crystal, space group, functional, result
AgPt2Sr4, R-3m, ML-DFT (r2SCAN), intraband plasma frequency 3.04 eV
Lu4VNi4P6, P-3m1, ML-DFT (r2SCAN), intraband plasma frequency 2.07 eV
Ag2Pt8Zr, Immm, ML-DFT (r2SCAN), intraband plasma frequency 3.62 eV
Ni3Sn, I4/mmm, ML-DFT (r2SCAN), plasma energy ħω_p (r2SCAN) 4.82 eV
Mg8Ni2Si, C2/m, ML-DFT (r2SCAN), intraband plasma frequency 4.61 eV
Ca8GaHf4Mn3, C2/m, ML-DFT (r2SCAN), intraband plasma frequency 1.62 eV
Ag2B3Ni3Pd12Pt5, Cmcm, ML-DFT (r2SCAN), intraband plasma frequency 3.50 eV
La7Ni2Sb3, Cmmm, ML-r2SCAN+rVV10, intraband plasma frequency 2.19 eV